ML estimates for real and hypothetical materials (not calculations).

[ML-HSE06] rhombohedral barium cobalt oxide Ba7Co5O20 in R-3c: E_f = -1.79 eV/atom
[ML-r2SCAN with HSE06 band edges] CaGe on top of c-BN (110) (remark: this method failed a lab check): Schottky barrier to the conduction band = 1.69 eV
[ML-r2SCAN] a-B25Fe50Si20Sr5 (remark: a learned potential made the glass; the modulus is about 15% above a fully relaxed glass's): Young's modulus = 156 GPa
[an ML model of the study of adsorption in HSE06 (starting from r2SCAN's structures)] triclinic As2GeMg2P2Si(-211) slab in P-1: ΔE_O* (HSE06) = -0.30 eV
[ML-r2SCAN+rVV10] monoclinic H8N7O4 in P21/c: valence-band hole effective mass = 10.8 m₀
[ML-HSE06] triclinic Ag6B6O2S3Se6Te in P-1: electronic contribution to the dielectric constant = 5.88
[ML-r2SCAN with HSE06 band edges] Pt3Si on top of In2AsP (001) (remark: this method failed a lab check): Schottky barrier to the conduction band = 0.07 eV
[ML-r2SCAN with HSE06 band edges] Cd3BeS4 in P4/n, S on Cd's site (remark: further charges may be stable): (0/−1) level relative to the valence band maximum = 1.74 eV